Estimated by a model fitted to DFT

Formula; Symmetry; System; Method; Remark; Transition level ε(2+/+) measured down from the CBM [eV]
monoclinic HfO2; P21/c, monoclinic; complex formed by interstitial Mn and Sn substituting for Hf; ML-predicted hybrid DFT (HSE06); shallow levels aren't counted; 2.95